# Surrogate-model predictions for possibly hypothetical materials (not simulated directly)

[ML-r2SCANh] LiO in P63mc: static k value = 6.00